Estimated by a model fitted to DFT

wurtzite GaN, complex of substitutional Cd on the Ga site and a single Ta atom replacing Ga at nearest-neighbour separation
functional: ML-predicted HSE06
binding energy (positive if they attract) (Cd_Ga(-1) + Ta_Ga(+1) → Cd_Ga–Ta_Ga(0)): 0.69 eV

monoclinic Ga2O3, Na on Ga's site next to Si on Ga's site
functional: ML-estimated HSE06
binding energy of the pair in charge state -1: 0.99 eV

SiGe, ordered as zinc blende (the real alloy is random), Li on Si's site next to Ta on Ge's site
functional: ML-HSE06
binding energy (positive if they attract) (Fermi level at the valence band's top): 0.83 eV

4H-SiC, C occupying one Si site with substitutional Ti on the Si site as its nearest neighbour
functional: ML-HSE06
binding energy associated with C_Si(0) + Ti_Si(0) → C_Si–Ti_Si(0): 0.07 eV

theta-Al2O3 (space group C2/m), P on O's site next to a vacancy of Al
functional: ML-HSE06
energy gain upon P_O(+3) + v_Al(0) → P_O–v_Al(+3): 7.5 eV

cubic Y2O3 (space group Ia-3), Li atom occupying an Y site beside Ge substituting for Y
functional: surrogate HSE06
fixed-charge binding energy (q = -3): -0.11 eV

A-type La2O3, In-on-La substitution next to the Cu interstitial
functional: ML-predicted HSE06
charge-conserving binding energy for In_La(0) + Cu_i(+2) → In_La–Cu_i(+2): 0.55 eV

cubic AlAs, Cu interstitial and P substituting for As side by side
functional: ML-estimated HSE06
complex binding energy for total charge -1: 0.26 eV

bulk 2H-WS2, extra, interstitial sodium atom beside substitutional silicon on the tungsten sublattice
functional: ML-HSE06
Fermi-level-dependent binding energy at the valence band's top: 0.31 eV

bixbyite In2O3, P_O-W_In pair
functional: ML-predicted HSE06
defect-pair binding energy for P_O(+5) + W_In(+3) → P_O–W_In(+8): -3.75 eV

monoclinic HfO2 (space group P21/c), Na at a site normally held by Hf and Al on the Hf sublattice on neighbouring sites
functional: ML-predicted HSE06
binding energy (positive if they attract) (Al_Hf(-1) + Na_Hf(-3) → Al_Hf–Na_Hf(-4)): -0.1 eV

rutile SnO2, Al on the Sn site next to substitutional La on the Sn sublattice
functional: estimated HSE06
binding energy of the complex formed via Al_Sn(-1) + La_Sn(-1) → Al_Sn–La_Sn(-2): -0.18 eV

rhombohedral LaAlO3, nearest-neighbour pair of As at a site normally held by La and the Zn_Al substitutional defect
functional: estimated HSE06
binding energy (positive if they attract) (As_La(-2) + Zn_Al(-1) → As_La–Zn_Al(-3)): 0.02 eV

alpha-quartz SiO2 (space group P3221), nearest-neighbor pair of a Na_Si substitution and a B_Si substitution
functional: estimated HSE06
binding energy (positive if they attract) (B_Si(0) + Na_Si(0) → B_Si–Na_Si(0)): 2.49 eV

Hf0.5Zr0.5O2 in hafnia's polar orthorhombic form, with Hf and Zr in alternate (001) planes, vacancy of Hf next to interstitial O
functional: surrogate HSE06
stabilization energy of the pair in v_Hf(0) + O_i(+2) → v_Hf–O_i(+2): 2.41 eV

β-Si3N4, P on Si's site next to S on N's site
functional: estimated HSE06
binding energy (positive if they attract) (between neutral defects): 3.66 eV

wurtzite ZnO, S on the O sublattice immediately neighbouring Cr at an interstitial site
functional: estimated HSE06
binding energy (positive if they attract) (S_O(0) + Cr_i(+1) → S_O–Cr_i(+1)): 0.09 eV

zinc-blende GaAs, hafnium substituting for gallium paired with a Si_Ga substitution
functional: surrogate HSE06
binding energy (positive if they attract) (between neutral defects): -0.22 eV

monoclinic ZrO2 (space group P21/c), complex of Sr at a Zr site and a Zn atom occupying a Zr site
functional: ML-predicted HSE06
binding energy (positive if they attract) (Sr_Zr(0) + Zn_Zr(-1) → Sr_Zr–Zn_Zr(-1)): 1.49 eV

CuAu-I ordered InGaAs2 (space group P-4m2), P on As's site next to a vacancy of In, an ordered alloy
functional: estimated HSE06
neutral complex dissociation energy: 0.27 eV

silicon, Te on Si's site next to interstitial Mn
functional: estimated HSE06
defect-pair binding energy for Te_Si(0) + Mn_i(0) → Te_Si–Mn_i(0): 0.8 eV

molybdenite (MoS2) (space group P63/mmc), complex of F at a S site and interstitial C
functional: surrogate HSE06
binding energy (positive if they attract) (between neutral defects): 1.63 eV